Predictions of a model fitted to DFT for possibly hypothetical materials (not simulated directly):

We ran ML-r²SCAN on the (10-12) surface of Y5Ru3 in P6122 and found that its γ_surf is 1.15 J m-2.

When the (0001) surface of Ta5N6 in P63/mcm is calculated with ML-PBEsol, the γ_surf is 2.51 J m-2.

When the BiSb7Se20 (20-1) surface in Cm, No. 8 is calculated with ML-r²SCAN+rVV10, the γ_surf is 0.22 J m-2.

When the HfTi3CN3 (100) surface in Pm-3m, No. 221 is calculated with ML-r²SCAN, the γ_surf is 1.52 J m-2.

We ran ML-r²SCAN on the Sc4Sb2AsS (001) surface in P2/m, No. 10 and found that its γ_surf is 0.89 J m-2.

We ran ML-r²SCAN on the (10-11) surface of K2Zn(CO3)2 in R-3 and found that its γ_surf is 0.35 J m-2.

When the alpha-ZnCl2 (101) surface is calculated with ML-r²SCAN+rVV10, the γ_surf is 0.34 J m-2.

We ran ML-r²SCAN on the (10-1) surface of Ru8Si in C2/m and found that its γ_surf is 2.60 J m-2.